AuPd7Ni8Cu8Zn8 in I4mm by ML-r2SCAN -> modulus of rigidity 57 GPa
Pt4AgGa5 in P4/mmm by ML-r2SCAN -> modulus of rigidity 29 GPa
Zr3Mn3Cu8Ge9 in P1 by ML-r2SCAN -> modulus of rigidity 58 GPa
Ca3BPS7 in Pnma by ML-r2SCAN+rVV10 -> modulus of rigidity 19 GPa
CrHfO3 in Pnma by ML-r2SCAN+U -> modulus of rigidity 87 GPa
BiNa3Se3 in Pnma by ML-r2SCAN+rVV10 -> modulus of rigidity 12 GPa
CuCoTaAsO8 in P21 by ML-r2SCAN+U -> modulus of rigidity 103 GPa
K3AlGa2Te6 in Cmmm by ML-r2SCAN -> modulus of rigidity 10 GPa
Ir3Al2Sc in P31 by ML-r2SCAN -> modulus of rigidity 100 GPa
Pt3La4Te in P-4m2 by ML-r2SCAN+rVV10 -> modulus of rigidity 21 GPa
Au4Pt17Sn9 in R3m by ML-r2SCAN -> modulus of rigidity 42 GPa
Ti4Sb3Te in I4/mmm by ML-r2SCAN -> modulus of rigidity 47 GPa
ZnW4Ta5 in P4/mmm by ML-r2SCAN -> modulus of rigidity 77 GPa
Co3Rh4Ti in P4/mmm by ML-r2SCAN -> modulus of rigidity 95 GPa
Ag4As2S7 in C2/c by ML-r2SCAN -> modulus of rigidity 12 GPa
Co3Rb2F8 in C2/m by ML-r2SCAN+U -> modulus of rigidity 14 GPa
Mg2Cs3H7 in P21/m by ML-r2SCAN -> modulus of rigidity 11 GPa
HfTi3Bi2 in P63/mcm by ML-r2SCAN -> modulus of rigidity 40 GPa
KPtGa in P4/nmm by ML-r2SCAN+rVV10 -> modulus of rigidity 13 GPa
W3VAl3N8 in P4332 by ML-r2SCAN -> modulus of rigidity 208 GPa
Ta2Sc2MgYTe3Se5 in P4/mmm by ML-r2SCAN -> modulus of rigidity 35 GPa
YSc2Si3RuRh2 in P2/m by ML-r2SCAN -> modulus of rigidity 85 GPa
Mg5TiCoMo4 in P-62c by ML-r2SCAN -> modulus of rigidity 45 GPa
BaCr2O4 in P42/mbc by ML-r2SCAN -> modulus of rigidity 51 GPa